Estimates, from a fitted model

ML-estimated band gap [electronvolts]:
Al₃SbP₂ (space group No. 216) = 1.84
Pr2Mn2O7 = 1.56
YMoO₄ = 1.58
Sr₂ZnS₅ (space group No. 62) = 2.73
Na₂Bi₈S₁₃ = 0.97
Rb₄Sn(PbI₄)₃ = 1.53
NaCuZrS3 = 1.51
ZnW₀.₃₉Mo₀.₆₁Se₄ (space group No. 13) = 1.00
Ge₀.₀₂P₀.₉₈ = 1.02
CsDyHgS3 = 3.11
ZrCuH2O4 = 3.01
Mn₀.₇Cd₀.₃Se₂ = 1.32
BiSeBr₀.₀₃I₀.₉₇ = 1.31
CsTaSiS₅ (space group No. 2) = 1.99
Y₂₆Mo₉.₅S₀.₅O₆₉ = 3.07
RuNi0.05S1.92 = 1.28
Ba0.95Eu0.05Sb2Te4 = 0.52
KYb₃SnF₁₂ = 4.45
Ga₂Cu₂Te₃S = 1.50
In0.99Ga0.01P = 1.39
ZnIn₄As₄Se = 0.67
K₃Ag₂Bi₅Se₁₀ = 0.71
ZnGa₂Se₃.₉₆Te₀.₀₄ = 2.41
ScZn₃N₃ = 1.81